Nb4NiBi2 in No. 140 was studied in ML-r2SCAN, where its plasma frequency equals 2.38 eV. Within ML-r2SCAN+rVV10, a (2 0 -1)-oriented Pt2ZrSe4 surface in No. 12 is found to have a work function of 5.08 eV. a tetragonal YSi2(001)/PtSe2(0001) junction was studied in ML-r2SCAN+rVV10 (remark: this method failed a lab check), where its work of separation equals 0.64 J/m². Within ML-r2SCAN+U, Na2CuGaO4 in No. 10 is found to have a hole mass of 2.32 m_e. TiRuO4 in No. 12 was studied in ML-r2SCAN+U, where its bulk modulus equals 210 GPa. a (0 0 1)-oriented Ba4As2Te surface in No. 141 was studied in ML-r2SCAN+rVV10, where its ionization potential equals 3.20 eV. Within ML-r2SCAN, PrPd2Al in No. 62 is found to have a plasma frequency of 3.05 eV. Li15UW2N11 in No. 119 was studied in ML-r2SCAN, where its bulk modulus equals 91 GPa.